# Learned estimates of DFT results for real and hypothetical materials

ML-r²SCAN run on Tc2Bi3Ru3O14 [R32], neutral O vacancy, O-rich finished: formation enthalpy = 3.3 eV
ML-r²SCAN run on scandium titanium lithium carbide Sc4Ti2Li3C3 [C2/c, #15] finished: estimated Eg = 0.0 eV
ML-r2SCAN+rVV10 run on C21H36O8 [P1, #1] finished: effective mass of electrons = 10 m_e
ML-r²SCAN run on B4 Mg5 N8 Rb2 [C2/c, #15] finished: estimated Eg = 2.9 eV
ML-r²SCAN run on Al1 Fe2 Si7 Ti4 W2 [Cm, #8] (remark: without LO-TO splitting) finished: top zone-centre optical mode = 460 1/cm
ML-r²SCAN run on barium scandium boride BaSc4B [Pnma, #62], (013) face finished: work function φ = 2.7 eV
ML-r2SCAN+rVV10 run on silicon indium oxide glass (Si0.94In0.06O1.97) (remark: a learned potential made the glass) finished: ρ = 2.4 g/cc
ML-r²SCAN run on Mn2Cr3Co8Rh3 [I4mm] finished: heat of formation = 0.0 eV per atom
ML-r²SCAN run on Ga [Fm-3m, #225], dilute Cr dopant finished: enthalpy of dissolution of the solute from its elemental form = 0.1 eV
ML-r2SCAN+U+rVV10 run on Cu3 N2 O10 Sr2 [R3, #146] finished: B0 = 65 GPa
ML-r2SCAN+rVV10 run on Se-S-Si glass (21 at.% S and 7 at.% Si, balance Se) (remark: a learned potential made the glass) finished: energy of formation from the elements = 0.0 eV per atom
ML-r²SCAN run on CuVO3 [C2/m], (111) surface, from the bulk band edges finished: ionisation energy = 5.9 eV
ML-r²SCAN run on intermetallic Ag5Zn2Ga4 [C2/m, #12] finished: estimated Eg = 0.0 eV
ML-r²SCAN run on RhPd2 [Fm-3m], (331) surface finished: work function φ = 4.8 eV
ML-r2SCAN+rVV10 run on single-layer Sb2Te3 contacted by TiTe2 finished: unrelaxed work of separation W_sep = 0.3 J/m²
ML-r²SCAN run on rubidium vanadium oxide Rb2V8O21 [Fd-3m, #227] finished: effective mass of electrons = 1.7 m_e
ML-GGA-PBEsol run on Mg8InGa5 [I-4], (213) surface finished: work function φ = 3.8 eV
ML-r²SCAN run on YHfTaO6 [P-31c] finished: G-modulus = 79 GPa
ML-r²SCAN run on intermetallic PrNi4Cd [F-43m, #216] finished: B0 = 135 GPa
ML-r²SCAN run on (10-10) Bi3 Br4 F9 Li2 V1 surface [P63/m, #176], from the bulk band edges finished: ionisation energy = 4.9 eV
ML-r2SCAN with HSE06 band edges run on B1 Ba2 O5 Sc1 [Ima2, #46], barium antisite on the scandium site (BaSc) (remark: further charges may be stable) finished: trap level Et − Ev (0/1-) = 1.2 eV
ML-r²SCAN run on Ca2SrBi2Cu2PtO10 [C2/m], at 300 K finished: lattice contribution to thermal conductivity in the isotopically pure limit = 3.0 W m-1 K-1
ML-r2SCAN+rVV10 run on Pm-3m NdCd(110) on F-43m BN(100) (remark: this method failed a lab check) finished: work of separation = 3.0 J/m²
ML-r²SCAN run on intermetallic RuRh3Be16Sc4 [R3m, #160] finished: electrical resistivity at 300 K = 32 μΩ cm
ML-r2SCAN+rVV10 run on HfO2(001) (Pbca)/Ti5Si3(0001) (remark: this method failed a lab check) finished: work of separation = 2.5 J/m²
ML-r²SCAN run on barium copper silicide BaCuSi [P213, #198] finished: average linear thermal expansion coefficient at 300 K = 13 ppm/K
ML-r²SCAN run on intermetallic TcRh3 [P-6m2, #187] finished: G-modulus = 124 GPa
ML-r²SCAN run on strontium copper phosphide SrCu2P2 [I4/mmm, #139], Sr/P site exchange, charge: 0 finished: total energy change on exchanging the positions of two nearby atoms = 4.9 eV
ML-r2SCAN+rVV10 run on SrFeH18C22N12 [P21/c, #14] finished: hole mass = 15 m_e
ML-r2SCAN+rVV10 run on Ir(001) on TaN-ended Ta2N(10−11) (remark: this method failed a lab check) finished: work of separation = 4.4 J/m²
ML-r²SCAN run on LaPt3 [Pm-3m], (210) surface finished: work function φ = 3.6 eV
ML-r2SCAN+rVV10 with HSE06 band edges run on P6/mmm LaCu2(0001) on P63/mmc Al5C3N(0001) (remark: this method failed a lab check) finished: n-type barrier height = 0.7 eV